Compound & Space group & Theory & Electron polaron mass [m_e] \\
\hline
Ca$_3$O$_4$Sr & P6$_3$/mmc & ML-r2SCAN+rVV10 and r2SCAN & 1.20 \\
Hf$_3$O$_7$ & C2/m & ML-r2SCAN+rVV10 and r2SCAN & 3.58 \\
Ca$_3$Ge$_2$O$_7$ & Cmc2$_1$ & ML-r2SCAN & 0.68 \\
CsSe$_2$Y & R$\bar{3}$m & ML-r2SCAN+rVV10 and r2SCAN & 0.68 \\
Na2CdSiS4 & I-42m & ML-r2SCAN & 0.44 \\
KO$_{12}$V$_4$Y & P2$_1$ & ML-r2SCAN & 14.0 \\
O$_{12}$RaSr$_2$Y$_6$ & P$\bar{6}$ & ML-r2SCAN & 1.56 \\
SrSc2O4 & C2 & ML-r2SCAN & 2.75 \\
Cl$_3$H$_3$SSe & P2$_1$/c & ML-r2SCAN+rVV10 and r2SCAN & 1.96 \\
As$_2$Be$_3$O$_{14}$Sr$_3$Te & P321 & ML-r2SCAN & 1.11 \\
chalcopyrite GeMgSb$_2$ & - & ML-r2SCAN & 0.130 \\
BiS$_3$Y & P2$_1$/m & ML-r2SCAN+rVV10 and r2SCAN & 0.87 \\
Ca$_3$O$_9$Si$_2$Th & P2$_1$/c & ML-r2SCAN & 1.32 \\
β-H$_2$NiO$_2$ & - & ML-r2SCAN+rVV10 and r2SCAN & 0.54 \\
Ce$_2$KLiO$_5$ & I4/mcm & ML-r2SCAN & 14.0 \\
Ag$_3$AlS$_3$Te$_3$Y$_2$ & Pm & ML-r2SCAN+rVV10 and r2SCAN & 0.59 \\
S$_2$TeY$_2$ & I4/mmm & ML-r2SCAN & 0.78 \\
Er2O2(CN2) & P-3m1 & ML-r2SCAN & 1.03 \\
CsF$_7$Rb$_2$Ti & P2$_1$/m & ML-r2SCAN & 14.0 \\
H$_2$Sr & Pnma & ML-r2SCAN & 1.18 \\
Al$_2$Ge$_2$K$_2$O$_{10}$Si & Pnma & ML-r2SCAN & 0.91 \\
B$_4$Ba$_3$Ge$_7$O$_{23}$ & C2 & ML-r2SCAN & 0.86 \\
hexagonal Y$_3$MoO$_6$(BO$_3$) & P6$_3$, hexagonal & ML-r2SCAN & 10.6 \\
GaSe$_2$Zn & Pmn2$_1$ & ML-r2SCAN & 0.209 \\
GdKO$_{12}$P$_4$ & P2 & ML-r2SCAN & 13.9 \\
LiNSr & Pnma & ML-r2SCAN & 0.330 \\
BBi$_3$S$_6$Se$_4$Si$_2$ & Cmc2$_1$ & ML-r2SCAN & 0.76 \\
Cl$_3$MnRb & Pnma & ML-r2SCAN+rVV10 and r2SCAN & 6.3 \\
AgLaMgSe$_3$ & Cm & ML-r2SCAN+rVV10 and r2SCAN & 0.87 \\
Rb4Zr5Ag6Te15 & C2/m & ML-r2SCAN & 1.21 \\
CH3Cl3S & P21/c & ML-r2SCAN+rVV10 and r2SCAN & 4.1 \\